Compound & Symmetry & Case & Functional & Remark & Result \\
\hline
(111)-oriented cubic CaIr surface & #221 & - & ML-r²SCAN & - & work function 2.88 eV \\
CaBiPb & P63mc & neutral Pb vacancy, Pb-rich & ML-r²SCAN & - & formation energy 0.75 eV \\
amorphous Ti₀.₆Zr₀.₄OxNy (N/(N+O) = 0.15) & - & - & ML-r2SCAN+rVV10 & a learned potential made the glass & Young's modulus 143 GPa \\
NiSnSe & Pca21 & (010) surface & ML-RPBE & - & adsorption energy of O by RPBE 1.76 eV \\
amorphous Si39Sr33Sc28 oxynitride with 28% N & - & - & ML-r²SCAN & a learned potential made the glass & formation energy -2.72 eV/atom \\
amorphous Ge₁₈Se₂₄Te₅₈ & - & - & ML-r²SCAN & a learned potential made the glass & static dielectric constant 20.8 \\
monoclinic Ba₃ZnTiWO₉ & #14 & Oᵢ & ML-r2SCAN with HSE06 band edges & further charges may be stable & transition level above valence band (0/-1) 2.47 eV \\
amorphous Ni32Zr35Ti19P14 & - & - & ML-r²SCAN & a learned potential made the glass; the modulus is about 15% above a fully relaxed glass's & Young's modulus 113 GPa \\